# Learned estimates of DFT results for known or invented materials

crystal, symmetry, theory, predicted band gap [eV]
K2LiTaO4, I-4, ML-HSE06, 6.0
CaThTa2O8, "P-1, triclinic", ML-HSE06, 5.5
InSBr, "R3m, rhombohedral", ML-HSE06+D3, 2.9
ordered GdTlSe1.75S0.25, "P-1, triclinic", ML-HSE06, 1.9